| Compound | Symmetry | System | Functional | Remark | Result |
|---|---|---|---|---|---|
| Li3Sc5O8(OH)2 | P41212 | - | ML-r²SCAN | - | valence-band hole effective mass within the ab plane 7 mₑ |
| Na2Sc2B2TeO10 | P21/c | - | ML-r²SCAN | - | integrated molar absorption coefficient of the strongest IR band 2919 km/mol |
| Ca6ZnGa | I4/mmm | - | ML-r²SCAN | - | electronic density of states at the Fermi level N(E_F) 0.7 per eV per atom |
| Mg4PtGa5 | P4/mmm | - | ML-r²SCAN | - | plasmonic quality factor −ε_1/ε_2 at 633 nm 1.1 |
| K3CuO2F2 | Immm | antimony at the oxygen position (Sb_O), growth conditions most conducive to defect formation | ML-r2SCAN+rVV10 with HSE06 band edges | further charges may be stable | formation energy in the -1 charge state with the Fermi level at the valence band maximum 6.9 eV |
| Y4FeNi | F-43m | - | ML-r²SCAN | - | interband ε_2 at 1.25 eV 30 |
| Cs3Y2Br9 | P63/mmc | - | ML-r2SCAN+rVV10 | - | dE_g/dP -132 meV/GPa |
| Sn2Sb | Cmcm | - | ML-r²SCAN | - | maximum plasma frequency 8.2 eV |
| RaSrZrSnO6 | F-43m | - | ML-r²SCAN | - | D_calc 7.1 g/cc |
| Fm-3m NaF(100) on F-43m AlP(100) | - | - | ML-r2SCAN+rVV10 with HSE06 band edges | - | CBO (NaF − AlP) 1.3 eV |
| AlRu2 | Fmmm | - | ML-r²SCAN | - | bulk-to-shear modulus ratio 2.1 |
| Nb2V4Zn3C3 | C2/c | - | ML-r²SCAN | - | cohesive energy 5.4 eV/atom |